Q: What does ML-r²SCAN+rVV10 give for C14H11SmN2O11 in P-1?
A: The average electron effective mass is 7 m_0.

Task: estimate the ML-r²SCAN result for the Ti3WN6 (10-12) surface in P-3.
Answer: surface energy 1.1 J m⁻²